According to ML-r²SCAN+rVV10, Rb3CsBr4 (Cmmm) has a conduction-band density-of-states effective mass of 0.35 m_0. At the ML-HSE06 with spin–orbit coupling level, MgPNS2 (I-4) shows a conduction-band density-of-states effective mass of 1.29 m_0. At the ML-r²SCAN+rVV10 level, Cs2LiKI4 (P-1) shows a conduction-band density-of-states effective mass of 0.35 m_0. At the ML-r²SCAN+rVV10 level, Sn2Na6Se7 (C2/c) shows a conduction-band density-of-states effective mass of 0.32 m_0. At the ML-DFT (r2SCAN) level, BeK3H5 (I4/mcm) shows a conduction-band density-of-states effective mass of 2.56 m_0. According to ML-r²SCAN+rVV10, VNiCs2S4 (C2/c) has a conduction-band density-of-states effective mass of 9.1 m_0. According to ML-r²SCAN+rVV10, C10H15N9Mg (P-1) has a conduction-band density-of-states effective mass of 7.2 m_0. According to ML-r²SCAN+U, V2TiBaO8 (Pm) has a conduction-band density-of-states effective mass of 3.0 m_0. At the ML-DFT (r2SCAN) level, ThCu2O3 (Cmc21) shows a conduction-band density-of-states effective mass of 1.06 m_0. According to ML-r²SCAN+rVV10, ThLiRbS3 (Cmcm) has a conduction-band density-of-states effective mass of 1.44 m_0. According to ML-r²SCAN+rVV10, Cd2Mg2Rb2Te2S3 (P21) has a conduction-band density-of-states effective mass of 0.27 m_0. According to ML-r²SCAN+rVV10, RuKCs2Cl6 (Fm-3m) has a conduction-band density-of-states effective mass of 5.5 m_0. According to ML-r²SCAN+rVV10, C8H14NO7V (P-1) has a conduction-band density-of-states effective mass of 15.1 m_0. At the ML-r²SCAN+rVV10 level, C8H12S6O3 (P-1) shows a conduction-band density-of-states effective mass of 7.0 m_0. According to ML-r²SCAN+rVV10, VPO4 (C2/m) has a conduction-band density-of-states effective mass of 8.3 m_0. According to ML-r²SCAN+rVV10, BiGdRb2S4 (P2/m) has a conduction-band density-of-states effective mass of 0.60 m_0. According to ML-DFT (r2SCAN), CuCa26F54 (Immm) has a conduction-band density-of-states effective mass of 12.2 m_0. According to ML-DFT (r2SCAN), V4Ca3O13 (P1) has a conduction-band density-of-states effective mass of 12.0 m_0. At the ML-r²SCAN+U level, Cu3AsP4O16 (Pc) shows a conduction-band density-of-states effective mass of 5.5 m_0. At the ML-DFT (r2SCAN) level, ZnCdBiSbO6 (P21) shows a conduction-band density-of-states effective mass of 0.86 m_0. According to ML-r²SCAN+rVV10, Al4Na7RbSe10 (Cm) has a conduction-band density-of-states effective mass of 0.28 m_0. According to ML-DFT (r2SCAN), NbCrYCaO6 (Pc) has a conduction-band density-of-states effective mass of 4.1 m_0. According to ML-r²SCAN+rVV10, RuNaRbBr6 (P312) has a conduction-band density-of-states effective mass of 10.3 m_0. At the ML-r²SCAN+U level, MoHfSr2O6 (P21/c) shows a conduction-band density-of-states effective mass of 2.11 m_0.